According to ML-r²SCAN, SrNiPdGe2 [P4/nmm] has an interband ε2 at 1.5 eV of 19.
At the ML-r²SCAN level, Ba3Si4Pd4 [I-43m] shows an interband ε2 at 1.5 eV of 15.
At the ML-r²SCAN level, GaZn2Mg8 [C2/m] shows an interband ε2 at 1.5 eV of 44.
At the ML-r²SCAN level, TiSr2Ge3 [Pmm2] shows an interband ε2 at 1.5 eV of 12.
According to ML-r²SCAN, PdRh4Hf5 [P4/mmm] has an interband ε2 at 1.5 eV of 11.
According to ML-r²SCAN, CdSr3 [P4/mmm] has an interband ε2 at 1.5 eV of 11.
At the ML-r²SCAN level, TiY2C2 [I4/mmm] shows an interband ε2 at 1.5 eV of 12.
According to ML-r²SCAN, SrCo2Ga9 [P6/mmm] has an interband ε2 at 1.5 eV of 41.
According to ML-r²SCAN, GaFe3C2 [P63/mmc] has an interband ε2 at 1.5 eV of 26.
At the ML-r²SCAN level, Pd2Hf [P6222] shows an interband ε2 at 1.5 eV of 17.
At the ML-r²SCAN level, Hf2MnRu [Fm-3m] shows an interband ε2 at 1.5 eV of 19.
At the ML-r²SCAN level, CaRh3As2 [C2/m] shows an interband ε2 at 1.5 eV of 26.
At the ML-r²SCAN level, ordered W0.5Mo0.5Rb2 [C2/m] shows an interband ε2 at 1.5 eV of 8.
According to ML-r²SCAN+rVV10, HgLi2Rb3Cl9 [P-3m1] has an interband ε2 at 1.5 eV of 1.1.
According to ML-r²SCAN, PtPd5AgReBa [P4/mmm] has an interband ε2 at 1.5 eV of 29.
According to ML-r²SCAN, Sn3In2Zr15Mg8Sb10 [P321] has an interband ε2 at 1.5 eV of 21.
At the ML-r²SCAN level, TePd2PtGe2 [Pmc21] shows an interband ε2 at 1.5 eV of 27.
According to ML-r²SCAN, Mo2NbB4 [Immm] has an interband ε2 at 1.5 eV of 32.
At the ML-r²SCAN level, GaAu3 [Cmce] shows an interband ε2 at 1.5 eV of 31.
At the ML-r²SCAN level, Ga2FeMn [P-1] shows an interband ε2 at 1.5 eV of 26.
At the ML-r²SCAN level, Pd3Pb2O2 [R-3m] shows an interband ε2 at 1.5 eV of 13.
According to ML-r²SCAN, Ba3Sc4Si2W3 [P63mc] has an interband ε2 at 1.5 eV of 21.
According to ML-r²SCAN, Cu4Ag3Ga2 [R-3m] has an interband ε2 at 1.5 eV of 6.
At the ML-r²SCAN level, Ni2MgTiN [P-62m] shows an interband ε2 at 1.5 eV of 19.